Estimated by a model fitted to DFT

* rhombohedral B13C2(01-12) on cubic ZnSe(110): ML-estimated r2SCAN+rVV10 (remark: this method failed a lab check: work of separation) separation work 1.17 J m⁻²
* CuAu(101) bonded to β-silicon nitride-type Si3N4(10−10): ML-estimated r2SCAN+rVV10 (remark: this method failed its lab check) ideal work of separation (W_sep) 1.49 J m⁻²
* cubic BaO(100) on tetragonal BaTiO3(110): ML-estimated r2SCAN+rVV10 separation work 0.6 J m⁻²
* Cu3Au(111) on TiAl-ended Ti3AlN(111) (antiperovskite structure): ML-estimated r2SCAN+rVV10 (remark: this method has passed no lab check, and failed one on pairs that react) ideal work of separation (W_sep) 3.56 J m⁻²
* P42/mnm CrO2(100) on P4/mbm Ta3B2(110): ML-estimated r2SCAN+rVV10 separation work 3.75 J m⁻²
* trigonal ZrTe2(0001) on hexagonal NbSe2(0001): ML-estimated r2SCAN+rVV10 separation work 0.32 J m⁻²
* Cu(111) on Si3N4(10−10) (α-silicon nitride structure): ML-estimated r2SCAN+rVV10 (remark: this method failed its lab check) ideal work of separation (W_sep) 2.09 J m⁻²
* Fd-3m ZrMo2(100) on P-43m Cu3TaSe4(100): ML-estimated r2SCAN+rVV10 (remark: this method failed a lab check: work of separation) separation work 2.3 J m⁻²
* cubic NbIr3(100) on GaSe(0001) [P63/mmc]: ML-estimated r2SCAN+rVV10 (remark: this method failed a lab check: work of separation) separation work 1.31 J m⁻²
* trigonal Ta2C(01-11) on tetragonal TiSb2(112): ML-estimated r2SCAN+rVV10 separation work 2.8 J m⁻²
* hexagonal Hf5Al3N(10-10) on hexagonal Ti2AlN(0001): ML-estimated r2SCAN+rVV10 separation work 4.08 J m⁻²
* tetragonal TiAl(101) on tetragonal AlGaAs2(112) [zincblende (110)]: ML-estimated r2SCAN+rVV10 (remark: this method failed a lab check: work of separation) separation work 1.79 J m⁻²